Machine-learning estimates, not calculations

α-Al2O3 (R-3c), Mo substituting for Al adjacent to Cr at an interstitial site; ML-HSE06; binding energy (positive if they attract) (between neutral defects): 1.44 eV
monoclinic ZrO2 (P21/c), Si_O-Te_O pair; ML-HSE06; pair binding energy (Si_O(-2) + Te_O(0) → Si_O–Te_O(-2)): 0.76 eV
monoclinic HfO2, Y_Hf substitution next to interstitial Be; ML-HSE06; binding energy (positive if they attract) (Fermi level at the conduction band's bottom): -0.18 eV
4H-SiC, 1NN complex of the Mg-on-Si substitution with one Be atom in an interstitial position; ML-estimated HSE06; pair binding energy for a Fermi level at mid-gap: 3.25 eV
α-GaN, substitutional Cl on the N sublattice paired with a Fe atom occupying a Ga site; ML-estimated HSE06; charge-conserving binding energy for Cl_N(+2) + Fe_Ga(-1) → Cl_N–Fe_Ga(+1): 1.66 eV